Zn₂BaGe₉S₁₂ in P422
functional: ML-DFT (r2SCAN)
high-frequency dielectric constant ε_∞ (r2SCAN): 9

BiIn₇O₁₂ in C2/c, oxygen vacancy diffusion, ion charge: -2, path: the easiest
functional: ML-r²SCAN on a learned potential's paths
migration barrier E_m: 0.9 eV

Sn₂RuY₆ in Fm3̄m, (221) facet
functional: ML-r²SCAN+rVV10
WF: 3.2 eV

ZnGa₂O₄(001)/Ag(001) interface
functional: ML-r²SCAN+rVV10 with HSE06 band edges
n-type Schottky barrier height: 1.0 eV

Gd3CN2 in P-3m1
functional: ML-DFT (r2SCAN)
enthalpy of formation: -1.2 eV per atom

V₂HfMnO₆ in P1, (110) facet
functional: ML-DFT (r2SCAN)
ionisation energy: 4.1 eV

ordered In₀.₅Ga₀.₅N in I4̄2d, tin atom occupying an indium lattice site (SnIn)
functional: ML-hybrid DFT (HSE06)
remark: further charges may be stable
(+/0) defect level above the top of the valence band: 1.5 eV

Mg₂SiS₄ in Pnma, magnesium monovacancy (VMg), under the most favorable growth conditions for the defect
functional: ML-r²SCAN with HSE06 band edges
remark: further charges may be stable
midgap formation energy: 0.7 eV

AlNi₃Ho₃Si₂ in Amm2, (211) facet
functional: ML-DFT (r2SCAN)
WF: 3.7 eV

SrGe₂P₂ in P4₂mc
functional: ML-DFT (r2SCAN)
conduction-band effective mass: 0.4 m0

Pt₅La in P6/mmm
functional: ML-DFT (r2SCAN)
electron-phonon resistivity at 300 K: 24 μΩ cm

PtSi(100)/ilmenite-type CaSnO₃(0001)
functional: ML-r²SCAN+rVV10 with HSE06 band edges
remark: this method failed a lab check
n-type Schottky barrier height: 0.5 eV

Nd₂O₂Te(101)/PdP₂O₆(210)
functional: ML-r²SCAN+rVV10
remark: this method failed a lab check
work of separation (WoS): 1.4 J/m^2

Mo₃AlCaLiO₁₂ in P1̄
functional: ML-hybrid DFT (HSE06)
predicted VBM–CBM gap: 5.2 eV

CdNaAsO₄ in Cmcm
functional: ML-DFT (r2SCAN)
enthalpy of formation: -1.6 eV per atom

glassy Al₀.₆Ta₀.₂₇Mg₀.₁₃O₁.₇₁
functional: ML-DFT (r2SCAN)
remark: a learned potential made the glass
static k value: 11

MgBe6Zn6Cd3Se9S7 in P42/m
functional: ML-DFT (r2SCAN)
ε_s: 9

La₂Sn₂O₇(100)/cubic GeTe(100) heterojunction
functional: ML-r²SCAN+rVV10 with HSE06 band edges
barrier height for holes going from La₂Sn₂O₇ to GeTe: -3.5 eV

RhZr₄C₂ in Cmcm
functional: ML-DFT (r2SCAN)
electron-phonon resistivity at 300 K: 50 μΩ cm

HfBaS₃ in Pnma, (001) facet, from the bulk band edges
functional: ML-hybrid DFT (HSE06)
ionisation energy: 6.6 eV

YZn₁₂ on top of GaN(0001̄)
functional: ML-r²SCAN with HSE06 band edges
remark: this method failed a lab check
n-type Schottky barrier height: 1.3 eV

glassy Bi₀.₃₅Ta₀.₂₉W₀.₂₃Si₀.₁₃O₂.₂
functional: ML-DFT (r2SCAN)
remark: a learned potential made the glass
static k value: 17

TlCaCs₂Cl₆ in I4/mmm
functional: ML-HSEsol
predicted VBM–CBM gap: 1.0 eV

SiS₂(010)/Cu₃TaS₄(100) heterojunction
functional: ML-r²SCAN+rVV10 with HSE06 band edges
barrier height for holes going from SiS₂ to Cu₃TaS₄: -1.9 eV

Lu₅SbTe₅ in C2/m
functional: ML-r²SCAN+rVV10
enthalpy of formation: -1.4 eV per atom

Ir₂Tm₅ in C2/c
functional: ML-DFT (r2SCAN)
remark: 4f levels left out
predicted VBM–CBM gap: 0.0 eV

MgO(100)/AgAlS₂(110) heterojunction, lattice match 2
functional: ML-r²SCAN+rVV10 with HSE06 band edges
barrier height for holes going from MgO to AgAlS₂: -1.2 eV

glassy Te₀.₇₉Sr₀.₂₁O₁.₇₉
functional: ML-r²SCAN with HSE06's shift
remark: a learned potential made the glass; this method failed a lab check
predicted Tauc gap: 3.7 eV

Ti₃Ca₄O₁₀ in Fmm2
functional: ML-DFT (r2SCAN)
conduction-band effective mass: 1.0 m0

a-Nb₀.₉Sr₀.₁O₁.₇₁N₀.₄₃ on top of InP
functional: ML-r²SCAN with hybrid band edges
remark: a learned potential made the glass; this method failed a lab check
barrier height for electrons going from InP to Nb₀.₉Sr₀.₁O₁.₇₁N₀.₄₃: 1.1 eV

Sr₂SiS₄ in Pca2₁
functional: ML-DFT (r2SCAN)
conduction-band effective mass: 1.0 m0

Cr3In5 in Cmmm
functional: ML-DFT (r2SCAN)
enthalpy of formation: 0.1 eV per atom